Compound	Space group	Theory	Result
C₁₉H₁₈Al₂	No. 2	ML-r²SCAN + spin-orbit coupling	r2SCAN gap with SOC 3.11 eV
Tl₈Lu₁₂Yb₁₀O₄₅	No. 2	ML-r²SCAN+rVV10	crystal binding energy relative to isolated atoms 6.05 eV per atom